Crystal & Symmetry & Functional & Total density of states (TDOS) at E_F [per eV per atom] \\
\hline
AcLa2ScSi3SnC & P4/mmm, #123 & ML-r²SCAN & 0.347 \\